Crystal  Symmetry  Theory  Remark  Theoretical minimum κ<sub>L</sub> [W/m·K]
DyHg3Si2O9  P-3m1  ML-r2SCAN  probably metallic, and in good metals electrons carry most of the heat  1.01
ordered Cs<sub>0.5</sub>Rb<sub>0.5</sub>TlBr<sub>2</sub>  P2/m, No. 10  ML-r2SCAN+rVV10  -  0.222
Ho-Ti-Nb-Ir compound Ho<sub>8</sub>Ti<sub>3</sub>Nb<sub>3</sub>Ir<sub>12</sub>  Pbcn, No. 60  ML-r2SCAN  probably metallic, and in good metals electrons carry most of the heat  0.670
Sc4Au2Pd  R-3m  ML-r2SCAN  probably metallic, and in good metals electrons carry most of the heat  0.633
SrSc<sub>2</sub>Ge<sub>3</sub>O<sub>10</sub>  P2<sub>1</sub>/m, No. 11  ML-r2SCAN  -  1.27
La<sub>2</sub>RuB<sub>6</sub> (lanthanum ruthenium boride)  Pbam, No. 55  ML-r2SCAN  probably metallic, and in good metals electrons carry most of the heat  1.75
Sc-Fe-Ru-W compound Sc<sub>6</sub>Fe<sub>2</sub>Ru<sub>4</sub>W  P-42m, No. 111  ML-r2SCAN  probably metallic, and in good metals electrons carry most of the heat  0.90
Y4CuAg4S5  Imm2  ML-r2SCAN  probably metallic, and in good metals electrons carry most of the heat  0.687
Hf-V-Co compound HfVCo<sub>4</sub>  F-43m, No. 216  ML-r2SCAN  probably metallic, and in good metals electrons carry most of the heat  1.06
PrGa2P2  P4/nmm  ML-r2SCAN  probably metallic, and in good metals electrons carry most of the heat  0.731
RbNb(BO<sub>3</sub>)<sub>2</sub>  Cm, No. 8  ML-r2SCAN  -  1.05
Sr-Ho-Au-Zn compound SrHoAu<sub>2</sub>Zn<sub>2</sub>  P-3m1, No. 164  ML-r2SCAN  probably metallic, and in good metals electrons carry most of the heat  0.432
AcPd  Cmcm  ML-r2SCAN  probably metallic, and in good metals electrons carry most of the heat  0.342
ordered Cd<sub>0.4</sub>Zn<sub>0.6</sub>Se<sub>0.2</sub>Te<sub>0.8</sub>  I-4m2, No. 119  ML-r2SCAN  -  0.429
Ti<sub>2</sub>Cr<sub>3</sub>Sn<sub>9</sub>C<sub>6</sub> (titanium chromium tin carbide)  Amm2, No. 38  ML-r2SCAN  probably metallic, and in good metals electrons carry most of the heat  0.84
SrPt2GaZn  P4/nmm  ML-r2SCAN  probably metallic, and in good metals electrons carry most of the heat  0.536
Ni<sub>2</sub>HfGe (nickel hafnium germanide)  Fm-3m, No. 225  ML-r2SCAN  probably metallic, and in good metals electrons carry most of the heat  0.776
Ag12H12CdV10O2  P21/c  ML-r2SCAN+rVV10  probably metallic, and in good metals electrons carry most of the heat  1.01
SnAlLu<sub>4</sub>Te<sub>8</sub> (tin aluminum lutetium telluride)  F-43m, No. 216  ML-r2SCAN  probably metallic, and in good metals electrons carry most of the heat  0.313
TbH2RhS2O10  Cmcm  ML-r2SCAN+U  -  1.25
CePtSb<sub>2</sub> (cerium platinum antimonide)  P4/nmm, No. 129  ML-r2SCAN  probably metallic, and in good metals electrons carry most of the heat  0.477
RbGdTe<sub>4</sub> (rubidium gadolinium telluride)  P4/nbm, No. 125  ML-r2SCAN+rVV10  -  0.338
La2Y3P3Se11S  C2/c  ML-r2SCAN+rVV10  -  0.517
A-site-ordered spinel CuGaCr<sub>4</sub>S<sub>8</sub>  -  ML-r2SCAN  -  1.09
Ba-Ga-In compound BaGa<sub>3</sub>In<sub>4</sub>  P4/mmm, No. 123  ML-r2SCAN  probably metallic, and in good metals electrons carry most of the heat  0.480
Ca-Sn-Ag compound CaSn<sub>6</sub>Ag<sub>4</sub>  P-6m2, No. 187  ML-r2SCAN  probably metallic, and in good metals electrons carry most of the heat  0.345
Sr<sub>2</sub>Ni<sub>2</sub>P<sub>24</sub>Pd<sub>8</sub>W  C2/c, No. 15  ML-r2SCAN  probably metallic, and in good metals electrons carry most of the heat  1.13
Fe-Cu-Au compound FeCu<sub>4</sub>Au<sub>4</sub>  I4/mmm, No. 139  ML-r2SCAN  probably metallic, and in good metals electrons carry most of the heat  0.667
MgGePbO<sub>5</sub>  Fmm2, No. 42  ML-r2SCAN  -  1.13
Sc<sub>4</sub>Ni<sub>4</sub>Te (scandium nickel telluride)  P4/nmm, No. 129  ML-r2SCAN  probably metallic, and in good metals electrons carry most of the heat  0.802
NiGe<sub>3</sub> (nickel germanide)  P-1, No. 2  ML-r2SCAN  probably metallic, and in good metals electrons carry most of the heat  0.87
Zr<sub>3</sub>Ge<sub>3</sub>In<sub>2</sub>Al  Amm2, No. 38  ML-r2SCAN  probably metallic, and in good metals electrons carry most of the heat  0.85